compound	method	remark	static dielectric constant
amorphous Mg11Se80Te9	ML-DFT (r2SCAN)	a learned potential made the glass	11.5